Estimated by a model fitted to DFT

GaP (F-43m), interstitial Y atoms, q = +3, zinc-blende
functional: ML-estimated HSE06
migration enthalpy: 1.67 eV

cuprite Cu2O, Ge atom occupying a Cu site next to N at an O site
functional: surrogate HSE06
binding energy of the pair in charge state +1: 0.57 eV

c-Si, nearest-neighbour pair of the Mn interstitial and interstitial Mn
functional: ML-predicted HSE06
binding energy, neutral complex from neutral partners: 1.13 eV

quartz (SiO2) (P3221), first-neighbour pair formed by the C_Si substitutional defect and one As atom in place of a host O atom
functional: estimated HSE06
remark: shallow levels aren't counted
E(0/-1) − E_VBM: 4.59 eV